README: all listed values are machine-learned estimates of what the stated method would give and should not be cited as calculations or measurements. Some random noise has been added.

In the case of Ca(111)/N-ended ε-Fe2N-type Ta2N(11-21) with O impurities at 4.9e14 cm⁻² between film and substrate (remark: this method has passed no lab check, and failed one on pairs that react), the interfacial work of separation (both surfaces relaxed, impurity retained by the one that binds it more strongly) from surrogate r2SCAN+rVV10 is 1.43 J/m2.
The relaxed adhesion energy (work per area to split the interface, minimized over which surface keeps the impurity) that surrogate r2SCAN+rVV10 assigns to In(101) on Al-ended V2AlC(0001) (211 MAX structure) with 7.7 S atoms per square nanometre between them (remark: this method has passed no lab check, and failed one on pairs that react) is 0.68 J/m2.
Estimated work of adhesion (energy per area to part the interface into relaxed surfaces, leaving the impurity where the energy is lower) for an interface holding 11.2 F atoms per square nanometre between Cr(110) and Pb-ended PbTiO3(100) (tetragonal perovskite structure) (remark: not checked against measurements) (surrogate r2SCAN): 0.4 J/m2.
Here the relaxed work of separation for Fe(110) bonded to caesium chloride-type RuSi(110) with 1/3 ML of Cl in between (remark: this method has passed no lab check, and failed one on pairs that react) is given by surrogate r2SCAN+rVV10 as 0.5 J/m².
Within surrogate r2SCAN, the impurity-modified work of separation for RuAl(110) in contact with NaCl(110) (rock salt structure) across an interface containing 1.1e15 atoms/cm² of F (remark: not checked against measurements) comes to 0.2 J/m2.
Estimated relaxed work of separation (cost per unit area of detaching the film, with the impurity on the more favourable face) for the Bi(0001)-on-fluorite-type CoSi2(110) interface carrying H at a dose of 1.2e15 cm^-2 (remark: this method has passed no lab check, and failed one on pairs that react) (surrogate r2SCAN+rVV10): about 0.4 J/m2.
The relaxed work of separation obtained with surrogate r2SCAN+rVV10 for the V(110)-on-lithium niobate-type LiTaO3(10-10) interface carrying 1.3e15 Mn atoms per square centimetre (remark: this method failed a lab check: a work of adhesion's change between two substrates) is about 2.02 J/m2.
Within the surrogate r2SCAN approximation, the relaxed separation work (lower of the values for leaving the impurity on the film or on the substrate) for the Os(0001)/Ta2C(01-12) (anti-CdI2 structure) interface after the addition of O at an areal density of 12.1 nm^-2 (remark: not checked against measurements) takes the value 0.5 J/m².
When Os(0001) bonded to B-type pentoxide-type Nb2O5(111) with F at a dose of 6.0e14 cm^-2 in between (remark: not checked against measurements) is treated with surrogate r2SCAN, the relaxed separation work is about 1.01 J/m2.
Here the relaxed separation energy per unit area for the Bi(0001)/MgB-ended aluminium diboride-type MgB2(10-14) junction incorporating F at 1 monolayer coverage (remark: this method has passed no lab check, and failed one on pairs that react) is given by surrogate r2SCAN+rVV10 as 0.31 J/m2.
For the work of separation (relaxed, with the impurity staying on whichever surface gives the lower energy) for Sn(100) deposited over N at an areal density of 11.6 nm^-2 on α-MoB-type MoB(110) (remark: this method has passed no lab check, and failed one on pairs that react), the surrogate r2SCAN+rVV10 value is 0.97 J/m2.
Q: What is the surrogate r2SCAN+rVV10 impurity-modified work of separation for the Ir(111)/B-type pentoxide-type Nb2O5(110) interface after the addition of O at an areal density of 5.4 nm^-2 (remark: this method failed a lab check: a work of adhesion's change between two substrates)? A: 0.4 J/m2.
